Crystal  Space group  Case  Method  Remark  Result
cubic BaO(100) on tetragonal SmSF(001)  -  -  ML-r2SCAN+rVV10  this method failed a lab check  work of separation W_sep 0.44 J m-2
Ge0.71875Si0.28125/Ge0.46875Si0.53125 heterojunction (substrate: Si0.9375Ge0.0625(001))  -  -  ML-HSE06+SOC  this method failed a lab check  E_c(Si0.53125Ge0.46875) - E_c(Si0.28125Ge0.71875) -0.09 eV
hexagonal Cs4Cu6O5  P-62c  -  ML-r2SCAN+U  -  shear elastic modulus 7.4 GPa
monoclinic SiPSe(001) slab  C2  -  ML-DFT (r2SCAN)  -  surface energy 0.06 J m-2
I in an hcp Co matrix (T = 500 K)  -  -  ML-DFT (r2SCAN)  -  ΔG_seg at grain boundaries -1.17 eV
cubic Rb2TiUO6  Fm-3m  temperature: 300  ML-DFT (r2SCAN)  -  lattice contribution to the thermal conductivity at 300 K (directional average, single isotope per element, r2SCAN + BTE) 5.5 W/m-K
amorphous HfN0.36O1.45/GaN stack  -  -  ML-r2SCAN with hybrid band edges  a learned potential made the glass; this method failed a lab check  CBO (Hf1O1.45N0.36 minus GaN) 1.32 eV
cubic SrHfO3 (strontium hafnium oxide)  Pm-3m  (211) slab  ML-DFT (r2SCAN)  -  ionization potential 5.58 eV
ScPt on Ga2AsSb(001)  -  -  ML-DFT (r2SCAN)  -  interfacial energy σ 0.39 J m-2
ZnGa2Se4  P-3m1  (12-32) surface  ML-r2SCAN+rVV10  -  ionization potential 5.28 eV
Au(111) on YTaO4(010) (M′-fergusonite structure)  -  -  ML-r2SCAN+rVV10 with HSE06 band edges  -  φ_Bn 1.93 eV
monoclinic Ti8VSi2  C2/m  -  ML-DFT (r2SCAN)  -  shear elastic modulus 53 GPa
film of Mo(110) on Sn-terminated orthorhombic perovskite-type CaSnO3(010)  -  -  ML-r2SCAN+rVV10  this method failed a lab check  work of separation W_sep 3.14 J m-2
orthorhombic Nb3Sn9Bi4(130) slab  Pbcm  -  ML-RPBE  -  ΔE_ads(CO) at the RPBE level -1.29 eV
CuPd(110) on BiOCl(001) (matlockite structure)  -  -  ML-r2SCAN+rVV10  this method failed a lab check  work of separation W_sep 0.57 J m-2
tetragonal Ra2SnO4(103) slab  I4/mmm  -  ML-DFT (r2SCAN)  -  surface energy 0.99 J m-2
β-Ga1.25Al0.75O3/β-AlGa0.5In0.5O3 heterojunction (substrate: β-AlGaO3(010))  -  -  an ML model of a dielectric-dependent hybrid+SOC  this method failed a lab check  E_v(β-Al0.75Ga1.25O3) - E_v(β-AlIn0.5Ga0.5O3) -0.01 eV
RhPt electrode on amorphous HfO2  -  -  ML-DFT (r2SCAN)  a learned potential made the glass  rigid work of separation 1.65 J m-2
As2S3  P21/c  Cu on As's site  ML-r2SCAN+rVV10 with HSE06 band edges  further charges may be stable  charge-state transition level (0/-) referenced to the VBM 1.40 eV
tetragonal KNa2PS4(110) slab  P-421c  -  ML-DFT (r2SCAN)  -  ionization potential 4.37 eV
La3(TeO6)(BO3)  P63  -  ML-DFT (r2SCAN)  -  bulk elastic modulus 115 GPa
monoclinic Mg2Sc2Se5  C2/m  at a temperature of 300 K  ML-r2SCAN+rVV10  -  κ_L (isotopically pure) 3.4 W/m-K
rhombohedral InAlSb2  R3m  Sb vacancy defect (Vac_Sb)  ML-DD-RSH-CAM  further charges may be stable  charge-state transition level (+/0) referenced to the VBM 0.39 eV
monoclinic Ti6In2O  C2/m  -  ML-r2SCAN+U  -  bulk elastic modulus 120 GPa